Estimated by a model fitted to DFT

When interstitial Li next to interstitial Ni in wurtzite GaN (P63mc) is calculated with estimated HSE06, the binding energy (positive if they attract) (Fermi level at the conduction band's bottom) is 0.22 eV.
We ran surrogate HSE06 on a substitutional Lu impurity at the Hf site adjacent to a substitutional Mg impurity at the Hf site (Lu_{Hf}–Mg_{Hf}) in m-HfO2 and found that its binding energy (positive if they attract) (Lu_Hf(-1) + Mg_Hf(0) → Lu_Hf–Mg_Hf(-1)) is 0.4 eV.
We ran surrogate HSE06 on Sr on Y's site next to interstitial H in cubic Y2O3 (Ia-3) (remark: shallow levels aren't counted) and found that its transition level above valence band (0/-2) is 3.82 eV.
When F_{i} migration in α-quartz SiO2 (1+ charge state) is calculated with ML-estimated HSE06, the migration barrier is 1.56 eV.
We ran surrogate HSE06 on a substitutional Si impurity at the Al site adjacent to a substitutional Si impurity at the N site (Si_{Al}–Si_{N}) in wurtzite AlN and found that its binding energy (positive if they attract) (Si_Al(+1) + Si_N(0) → Si_Al–Si_N(+1)) is 0.73 eV.
We ran ML-predicted HSE06 on a substitutional P impurity at the In site adjacent to Fe in an interstitial position (P_{In}–Fe_{i}) in bixbyite In2O3 (Ia-3) (remark: shallow levels aren't counted) and found that its transition level above valence band (+3/+2) is 1.46 eV.
We ran ML-HSE06 on a substitutional Ga impurity at the P site adjacent to a substitutional N impurity at the P site (Ga_{P}–N_{P}) in zinc-blende InP (F-43m) (remark: shallow levels aren't counted) and found that its transition level above valence band (+4/+2) is 0.03 eV.
We ran ML-estimated HSE06 on Ge on Be's site next to interstitial Cu in wurtzite BeO (P63mc) (remark: shallow levels aren't counted) and found that its transition level below conduction band (-1/-2) is 0.99 eV.